ML-r2SCAN+rVV10 gives InNiTe17V10 in P3m1, trigonal a compression modulus of 50.7 GPa.

ML-DFT-r2SCAN predicts that BN2Sc in P-42c, tetragonal has a compression modulus of 221 GPa.

ML-r2SCAN+rVV10 predicts that O8Tc2Zn in P2_1/c, monoclinic has a compression modulus of 24.4 GPa.

ML-DFT-r2SCAN gives AlTi6Zn in P4/mmm, tetragonal a compression modulus of 112 GPa.

ML-DFT-r2SCAN predicts that InLi2P in R-3m, rhombohedral has a compression modulus of 37.1 GPa.

ML-DFT-r2SCAN predicts that Ni2Sc3Y2 in Pca2_1, orthorhombic has a compression modulus of 65 GPa.

ML-DFT-r2SCAN predicts that K3Tb(AsO4)2 in P1 has a compression modulus of 53 GPa.

ML-r2SCAN+rVV10 predicts that HfNOP2ScTh in P-1, triclinic has a compression modulus of 125 GPa.

ML-r2SCAN+rVV10 predicts that SSe2Y6 in C2/m, monoclinic has a compression modulus of 67 GPa.

ML-r2SCAN+U predicts that Ca6Ge5O20Zn4 in Cmce, orthorhombic has a compression modulus of 117 GPa.

ML-DFT-r2SCAN predicts that TiW2CoB3 in Cmcm has a compression modulus of 315 GPa.

ML-DFT-r2SCAN predicts that CuLa5Pd5Sb2 in Pm, monoclinic has a compression modulus of 78 GPa.

ML-DFT-r2SCAN gives MgRh6Tm3Zn4Zr2 in R-3m, rhombohedral a compression modulus of 129 GPa.

ML-r2SCAN+U gives KMo2(PO4)3 in C2 a compression modulus of 75 GPa.

ML-r2SCAN+rVV10 predicts that La2NiS6Sn in Pmc2_1, orthorhombic has a compression modulus of 75 GPa.

ML-DFT-r2SCAN gives Ti2Co4PdZn in P4/mmm a compression modulus of 168 GPa.